YSb (yttrium antimonide) (space group Fm3̄m, No. 225)
functional: ML-r2SCAN+rVV10
direction-averaged coefficient of linear thermal expansion (CLTE) at 300 K: 9.7 ppm/°C

Zn₂SiO₄ (zinc silicate) (space group P2₁/c, No. 14)
functional: ML-r2SCAN, quasi-harmonic to first order
average linear CTE at 300 K (r2SCAN): 3.4 ppm/°C

Na₂AlIO₆ (space group P1, No. 1)
functional: ML-r2SCAN, quasi-harmonic to first order
average linear CTE at 300 K (r2SCAN): 14.1 ppm/°C

Ta24Zn3Cu9O44 (space group Aem2)
functional: ML-r2SCAN, quasi-harmonic to first order
average linear CTE at 300 K (r2SCAN): 4.6 ppm/°C

RbLiMoO₄ (rubidium lithium molybdate) (space group P6₃, No. 173)
functional: ML-r2SCAN
direction-averaged coefficient of linear thermal expansion (CLTE) at 300 K: 20.6 ppm/°C

Ca₁₄Mg₈Cu₂₁Si₈Pd₂ (space group P4/mmm, No. 123)
functional: ML-r2SCAN, quasi-harmonic to first order
average linear CTE at 300 K (r2SCAN): 16.5 ppm/°C

BaAu₃GaS₄ (barium gold gallium sulfide) (space group P1̄, No. 2)
functional: ML-r2SCAN+rVV10
direction-averaged coefficient of linear thermal expansion (CLTE) at 300 K: 11.5 ppm/°C

ThTc2P2 (space group Pnma)
functional: ML-r2SCAN, quasi-harmonic to first order
average linear CTE at 300 K (r2SCAN): 7.1 ppm/°C

Sr₇Zr₆Ge₇N₆ (space group R3̄m, No. 166)
functional: ML-r2SCAN
direction-averaged coefficient of linear thermal expansion (CLTE) at 300 K: 10.4 ppm/°C

Zr2NiRuSb2 (space group C2/c)
functional: ML-r2SCAN, quasi-harmonic to first order
average linear CTE at 300 K (r2SCAN): 8.1 ppm/°C

Hf-Zn-Ga compound HfZnGa₂ (space group P4/mmm, No. 123)
functional: ML-r2SCAN, quasi-harmonic to first order
average linear CTE at 300 K (r2SCAN): 13.2 ppm/°C

Ba₂CaSb₂SeO₁₁ (space group P2₁, No. 4)
functional: ML-r2SCAN, quasi-harmonic to first order
average linear CTE at 300 K (r2SCAN): 8.5 ppm/°C

MgTa₂O₄ (magnesium tantalum oxide) (space group I4₁/a, No. 88)
functional: ML-r2SCAN+U
direction-averaged coefficient of linear thermal expansion (CLTE) at 300 K: 4.3 ppm/°C

MgMnO3 (space group R-3m)
functional: ML-r2SCAN+U
direction-averaged coefficient of linear thermal expansion (CLTE) at 300 K: 6.7 ppm/°C

A15 Nb₃Bi
functional: ML-r2SCAN
direction-averaged coefficient of linear thermal expansion (CLTE) at 300 K: 7.4 ppm/°C

Mn-Pd compound Mn₂Pd₃ (space group P4₁32, No. 213)
functional: ML-r2SCAN
direction-averaged coefficient of linear thermal expansion (CLTE) at 300 K: 13.3 ppm/°C

Y7Pb4 (space group C2/m)
functional: ML-r2SCAN, quasi-harmonic to first order
average linear CTE at 300 K (r2SCAN): 12.0 ppm/°C

VMo₃C₄ (vanadium molybdenum carbide) (space group Pmmm, No. 47)
functional: ML-r2SCAN, quasi-harmonic to first order
average linear CTE at 300 K (r2SCAN): 6.1 ppm/°C

Y₂TeSe₂ (space group I4/mcm, No. 140)
functional: ML-r2SCAN, quasi-harmonic to first order
average linear CTE at 300 K (r2SCAN): 11.8 ppm/°C

Y₃InS₆ (yttrium indium sulfide) (space group Ia3̄, No. 206)
functional: ML-r2SCAN+rVV10
direction-averaged coefficient of linear thermal expansion (CLTE) at 300 K: 8.0 ppm/°C

Ca-Cu-Ga compound CaCu₆Ga₂ (space group P4/mmm, No. 123)
functional: ML-r2SCAN
direction-averaged coefficient of linear thermal expansion (CLTE) at 300 K: 17.0 ppm/°C

CsCaAs (cesium calcium arsenide) (space group P4/nmm, No. 129)
functional: ML-r2SCAN, quasi-harmonic to first order
average linear CTE at 300 K (r2SCAN): 19.1 ppm/°C

Te5Ir7Pt15 (space group Fmmm)
functional: ML-r2SCAN
direction-averaged coefficient of linear thermal expansion (CLTE) at 300 K: 8.5 ppm/°C

Th₃Zr₂O₁₀ (thorium zirconium oxide) (space group Pbam, No. 55)
functional: ML-r2SCAN
direction-averaged coefficient of linear thermal expansion (CLTE) at 300 K: 7.8 ppm/°C